{"formula": "tetragonal Ti₂HfFe₅B₂", "sg": "I4/m", "xc": "ML-r2SCAN", "plasma frequency [eV]": 2.2}
{"formula": "InAl2N3", "sg": "Cm", "xc": "ML-r2SCAN", "static permittivity": 9}
{"formula": "orthorhombic Mg₃Ir₂Pd₃Pt (210) surface", "sg": "Pnma", "xc": "ML-r2SCAN+rVV10", "work function [eV]": 4.5}
{"formula": "FeB-type ZrGe(010)/rhombohedral CaPdF₆(011̄2) interface", "xc": "ML-r2SCAN+rVV10", "remark": "this method failed a lab check", "work of separation [J/m²]": 4.7}
{"formula": "triclinic Ba₂RaBPO₃ (010) surface", "sg": "P1̄", "xc": "ML-r2SCAN+rVV10", "ionization energy [eV]": 2.3}
{"formula": "tetragonal Ca₂Pt₃InSn₄", "sg": "P4̄m2", "xc": "ML-r2SCAN", "plasma frequency [eV]": 4.9}
{"formula": "Sn3Ge4Si", "sg": "P-43m", "case": "temperature: 300", "xc": "ML-r2SCAN+rVV10", "mean lattice thermal conductivity with one isotope of each element at 300 K by the Boltzmann equation in r2SCAN [W/(m K)]": 32}
{"formula": "rhombohedral YSc₃InGa₃Te₁₂", "sg": "R3c", "xc": "ML-r2SCAN", "estimated band gap [eV]": 0.8}
{"formula": "rhombohedral Mn₂IrAl", "sg": "R3m", "xc": "ML-r2SCAN+rVV10", "energy of formation [eV/atom]": -0.5}
{"formula": "cubic RuAl(100) contact on β-Ba₂TiO₄(101̄)", "xc": "ML-r2SCAN+rVV10 with HSE06 band edges", "remark": "this method failed a lab check", "electron barrier [eV]": 2.2}
{"formula": "monolayer InSe on Ag(100)", "xc": "ML-r2SCAN+rVV10 with HSE06 band edges", "remark": "this method failed a lab check", "electron barrier [eV]": 0.1}
{"formula": "BaSn0.5Ti0.5O3/SrHfO3 on SrSnO3(001)", "xc": "an ML model of a dielectric-dependent hybrid + spin-orbit coupling", "remark": "this method failed a lab check", "electron barrier from the first layer into the second [eV]": 1.4}
{"formula": "largely disordered Ba₃Al/amorphous Al₂O₃ interface", "xc": "ML-r2SCAN", "remark": "a learned potential made the glass; this method failed a lab check", "effective work function [eV]": 3.1}
{"formula": "hexagonal Ca₂MgAg₃", "sg": "P6₃/mmc", "xc": "ML-r2SCAN", "energy of formation [eV/atom]": -0.2}
{"formula": "orthorhombic Ca₃ZnGa₂", "sg": "Cmmm", "xc": "ML-r2SCAN", "plasma frequency [eV]": 5.9}
{"formula": "TaCr2 on GaAs(110)", "xc": "ML-r2SCAN with HSE06 band edges", "remark": "this method failed a lab check", "electron barrier [eV]": 0.5}
{"formula": "triclinic Ge₇TiO₁₆", "sg": "P1", "xc": "ML-r2SCAN", "remark": "without LO-TO splitting", "top optical phonon [cm-1]": 984}
{"formula": "monoclinic Nd₂ZrVO₆", "sg": "P2₁/c", "xc": "ML-r2SCAN", "mean electron mass [m_e]": 2.3}
{"formula": "rhombohedral Th₃PuO₈", "sg": "R3̄m", "xc": "ML-r2SCAN+U", "remark": "without LO-TO splitting", "top optical phonon [cm-1]": 569}
{"formula": "rhombohedral RhNb₃(PaO₄)₆", "sg": "R3", "xc": "ML-HSE06", "estimated band gap [eV]": 3.2}
{"formula": "monoclinic Ra₅Sn₅P₂S₆", "sg": "Cm", "xc": "ML-LDA", "estimated band gap [eV]": 0.7}
{"formula": "tetragonal ScTiAl₂", "sg": "P4/mmm", "xc": "ML-r2SCAN", "estimated band gap [eV]": 0.0}
{"formula": "Ru₃Ni/amorphous HfSiO₄ interface", "xc": "ML-r2SCAN", "remark": "a learned potential made the glass; this method failed a lab check", "effective work function [eV]": 4.6}
{"formula": "tetragonal Sn", "sg": "I4₁/amd", "case": "dilute Bi dopant", "xc": "ML-r2SCAN", "heat of solution from its element [eV]": 0.2}